## FrMnF4 (space group P6322, No. 182)
ML-r2SCAN+U results
compression modulus: 37.3 GPa

## RuIr2Si2 (space group P-3m1)
ML-r2SCAN results
Drude plasma frequency: 6.96 eV

## Sc5Mn2C7 (space group Cmmm, No. 65), (130) face
ML-r2SCAN results
work function: 3.43 eV

## CaSnO3/SrHf0.75Sn0.25O3 on KNbO3(001)
an ML model of a dielectric-dependent hybrid with spin–orbit coupling results
remark: this method failed a lab check
ΔEv (first layer relative to the second layer): -0.19 eV

## non-crystalline SiN0.613 (density 2.582 g/cm³)
ML-r2SCAN+rVV10 results
remark: a learned potential made the glass
formation energy: -0.57 eV per atom

## Hf5B3 (space group P63/mcm, No. 193), neutral vacancy on the boron sublattice, boron-rich environment
ML-r2SCAN results
ΔEf: 2.47 eV

## Pd13Te3 (space group Fd-3m, No. 227)
ML-HSE06 results
estimated bandgap energy: 0.00 eV

## MgFeBCr3O8 (space group P1)
ML-r2SCAN+U results
electron band mass: 4.3 m_0